formula; symmetry; case; theory; remark; result
crystalline AlIr/a-Al2O3 interface, with 2 O/nm² at the interface; -; -; ML-r²SCAN; "a learned potential made the glass; this method failed a lab check"; Φ_m,eff 4.75 eV
rhombohedral Ni3S2(10-11)/cubic C(100); -; -; ML-r2SCAN+rVV10 with HSE06 band edges; this method failed a lab check; barrier height Φ_Bn 4.29 eV
ordered K0.5Li0.5SbSe2; P1, triclinic; -; ML-r2SCAN+rVV10; -; estimated energy band gap 1.34 eV
Cr44H29Si10N17 glass (1.893 g/cc); -; -; ML-r2SCAN+rVV10; a learned potential made the glass; modulus of elasticity 113 GPa
69SrO–31GeO2 glass (mol%); -; -; ML-r²SCAN; a learned potential made the glass; ε(0) 12.1
MoO6PaZr; P-31c, trigonal; -; ML-r2SCAN+U; -; estimated energy band gap 2.61 eV
Ba7Ag(BO3)6; P-1; (10-1) surface, from the bulk band edges; ML-HSE06; -; IP 5.31 eV
Al2MgO7Sb2; R32, rhombohedral; 300 K; ML-r²SCAN; -; lattice thermal conductivity κ_l in the absence of isotopic disorder 6.7 W/mK
Cs2Ho2S9ThU; Fm-3m, cubic; (321) surface plane, from the bulk band edges; ML-HSE06; 4f levels left out; IP 5.94 eV
rhombohedral Bi2Te3(0001)/t-ZrO2(001) junction; -; -; ML-r2SCAN+rVV10; this method failed a lab check; ideal work of separation 0.28 J m-2
amorphous Si80Al13B7 oxynitride with 37% N; -; -; ML-r2SCAN+rVV10; a learned potential made the glass; gravimetric density 2.62 g/cm^3
Ti4Zn2O; R3m; -; ML-HSE06; -; estimated energy band gap 0.00 eV
50.8HfO2–36.2TiO2–13Al2O3 glass (mol%); -; -; ML-r²SCAN; a learned potential made the glass; ε(0) 19.1
As3Au; R-3m, rhombohedral; -; ML-PBEsol; -; room-temperature resistivity 14.5 μΩ cm
BaRu/a-HfO2 interface; -; -; ML-r²SCAN; a learned potential made the glass; rigid work of separation 2.08 J m-2
La3LuBeO12; R-3m; -; ML-r²SCAN; -; total (electronic + ionic) dielectric constant 16.8